Task: estimate the ML-r²SCAN+U result for orthorhombic Mg14NiCoO16 (space group Pmmm, orthorhombic).
Answer: shear modulus 131 GPa